Output of a DFT surrogate for possibly hypothetical materials

According to ML-r²SCAN, B₃CF₅ (C2/c, No. 15) has an elastic modulus c66 of 12.0 GPa.
According to ML-r²SCAN+U, Na2TiO2F (C2/m) has an elastic modulus c66 of 57.6 GPa.